Q: What does ML-HSE06 give for LaCuW₂O₈ (P1̄)?
A: The high-frequency dielectric constant ε∞ is 4.31.

Q: What does ML-r²SCAN give for Ag₂SiTe₃ (Cmc2₁)?
A: The optical dielectric constant calculated with r2SCAN is 10.3.